Approximate values from a learned model for possibly hypothetical materials (not first-principles results):

| compound | theory | remark | Schottky barrier to the conduction band [eV] |
|---|---|---|---|
| PdTe2/MoSSe monolayer (Se side down) contact | ML-r2SCAN+rVV10 with HSE06 band edges | this method failed a lab check | 1.09 |
| TiN(110)/PtSe2 monolayer contact | ML-r2SCAN+rVV10 with HSE06 band edges | this method failed a lab check | 0.80 |